the a-GeO2/InGaAs2 interface was studied in ML-r²SCAN with hybrid band edges (remark: a learned potential made the glass; this method failed a lab check), where its electron barrier equals 1.72 eV.

Within ML-r²SCAN with hybrid band edges, amorphous Hf0.9Al0.1O1.19N0.51 on InAs (remark: a learned potential made the glass; this method failed a lab check) is found to have an electron barrier of 2.76 eV.

the a-Ti0.8La0.2O1.38N0.35/4H-SiC interface was studied in ML-r²SCAN with hybrid band edges (remark: a learned potential made the glass; this method failed a lab check), where its electron barrier equals -0.70 eV.

Within ML-r²SCAN with hybrid band edges, the a-B0.9Ge0.1O1.45/Ge7Sn interface (remark: a learned potential made the glass; this method failed a lab check) is found to have an electron barrier of 4.49 eV.

Within ML-r²SCAN with hybrid band edges, the a-Lu0.6Ga0.4O1.09N0.27/single-layer MoS2 interface (remark: a learned potential made the glass; this method failed a lab check) is found to have an electron barrier of 2.13 eV.

Within ML-r²SCAN with hybrid band edges, amorphous Zr0.6Al0.4O1.8 on monolayer MoTe2 (remark: a learned potential made the glass; this method failed a lab check) is found to have an electron barrier of 1.47 eV.

the a-Al0.5Zr0.5O1.07N0.46/Si interface was studied in ML-r²SCAN with hybrid band edges (remark: a learned potential made the glass; this method failed a lab check), where its electron barrier equals 0.88 eV.

amorphous Al0.9Ba0.1S1.45 on GaN was studied in ML-r²SCAN with hybrid band edges (remark: a learned potential made the glass; this method failed a lab check), where its electron barrier equals 2.02 eV.